Machine-learning estimates, not calculations

| formula | theory | remark | result |
|---|---|---|---|
| Au(001) coating on SiO$_2$(0001) (quartz structure) | ML-r²SCAN+rVV10 | this method failed a lab check: a work of adhesion's change between two substrates | ideal work of separation (W$_{sep}$) 0.35 J/m² |
| P4/mmm CuAu(110) on I41/amd LuPO4(100) | ML-r²SCAN+rVV10 | this method failed a lab check: work of separation | separation work 0.67 J/m² |
| rhombohedral KLaO$_2$(10-14)/tetragonal SrTiN$_2$(001) | ML-r²SCAN+rVV10 | - | separation work 1.51 J/m² |
| P4/mbm Nb3Si2(110) on Pm-3m SrHg(110) | ML-r²SCAN+rVV10 | - | separation work 2.33 J/m² |
| Pnma ZrPtGe(001) on P63/mmc Be(0001) | ML-r²SCAN+rVV10 | - | separation work 3.21 J/m² |
| cubic Si(111)/hexagonal Nd$_2$O$_3$(0001) | ML-r²SCAN+rVV10 | - | separation work 1.45 J/m² |
| Fm-3m TbAs(100) on Fm-3m Cu(111) | ML-r²SCAN+rVV10 | - | separation work 1.85 J/m² |
| P63/mcm Mn5Ge3(10-10) on C2/c BiVO4(010) | ML-r²SCAN+rVV10 | this method failed a lab check: work of separation | separation work 1.21 J/m² |
| Pd(111) coating on V$_2$C(110) (ζ-Fe2N structure) | ML-r²SCAN+rVV10 | this method has passed no lab check, and failed one on pairs that react | ideal work of separation (W$_{sep}$) 4.48 J/m² |
| Im-3m Ta(110) on P213 PdGa(100) | ML-r²SCAN+rVV10 | - | separation work 3.67 J/m² |
| orthorhombic HfTe$_5$(010)/hexagonal PbI$_2$(0001) [4H polytype] | ML-r²SCAN+rVV10 | this method failed a lab check: work of separation | separation work 0.18 J/m² |
| tetragonal FePd(001)/cubic Cu$_3$NbSe$_4$(100) | ML-r²SCAN+rVV10 | this method failed a lab check: work of separation | separation work 2.09 J/m² |